Learned estimates of DFT results for possibly hypothetical materials (not simulated directly)

| Compound | Space group | Method | Result |
|---|---|---|---|
| Ra3Ca5Ga2Ag5 | P4/nmm | ML-DFT (r2SCAN) | states at Fermi level 0.69 per eV per atom |
| ZrPdAs | Pmmn | ML-DFT (r2SCAN) | reflectance (550 nm) 48.9 % |
| Gd2MnO6 | C2/m | ML-DD-r2SCANH | excess of the least direct gap over the band gap by DD-r2SCANH 0.073 eV |
| Fe2Ni2Rh | Cc | ML-DFT (r2SCAN) | magnetisation 1.637 T |